Rough figures, taken from calculations and perturbed at random

| Crystal | System | Theory | Result |
|---|---|---|---|
| sapphire (aluminum(III) oxide) | Ga-C pair (Ga_Al–C_Al) | approximate hybrid DFT (HSE06) | (+1/+2) level's depth below the conduction band minimum 7.33 eV |
| 4H-carborundum | P-P pair (P_Si–P_Si) | approximate hybrid DFT (HSE06) | (0/+1) level's depth below the conduction band minimum 0.14 eV |